ML-r²SCAN+rVV10 gives PtSiI6 (C2/m) a vibrational free energy (1000 K) of -543 meV/atom.
ML-r2SCAN predicts that hexagonal Pr₄NTe₃Cl₃ (P6₃mc) has a vibrational free energy (1000 K) of -449 meV/atom.
ML-r2SCAN predicts that monoclinic RbYP₂O₇ (P2₁) has a vibrational free energy (1000 K) of -202 meV/atom.
ML-r²SCAN+rVV10 gives cubic strontium metaniobate (SrNb₂O₆) (Fm-3m) a vibrational free energy (1000 K) of -243 meV/atom.
ML-r2SCAN gives monoclinic C₉H₁₅NO (P2₁) a vibrational free energy (1000 K) of 44 meV/atom.
ML-r²SCAN+rVV10 gives InGeS3 (P-31m) a vibrational free energy (1000 K) of -349 meV/atom.
ML-r²SCAN+rVV10 predicts that tetragonal AgTlHgGeSe₄ (I-4) has a vibrational free energy (1000 K) of -551 meV/atom.
ML-r²SCAN+U predicts that monoclinic ScAgP₂S₄O₁₆ (C2/m) has a vibrational free energy (1000 K) of -161 meV/atom.
ML-r2SCAN gives tetragonal Ti₄NiC₂ (I4/mmm) a vibrational free energy (1000 K) of -223 meV/atom.
ML-r2SCAN predicts that trigonal SrSc₂TiS₆ (P-3m1) has a vibrational free energy (1000 K) of -339 meV/atom.
ML-r2SCAN gives trigonal ordered Cs₂K₀.₅Na₀.₅GaF₆ (P3m1) a vibrational free energy (1000 K) of -376 meV/atom.
ML-r2SCAN gives cubic Ti₇MnC₈ (Fm-3m) a vibrational free energy (1000 K) of -140 meV/atom.
ML-r²SCAN+U predicts that orthorhombic K₂Li₃FeO₄ (Pnnm) has a vibrational free energy (1000 K) of -234 meV/atom.
ML-r²SCAN+rVV10 predicts that orthorhombic Sr₃NbAs₃O (Pnma) has a vibrational free energy (1000 K) of -405 meV/atom.
ML-r2SCAN predicts that rhombohedral WSb₃ (R-3m) has a vibrational free energy (1000 K) of -460 meV/atom.
ML-r2SCAN gives orthorhombic SrBi₂O₄ (Cmcm) a vibrational free energy (1000 K) of -344 meV/atom.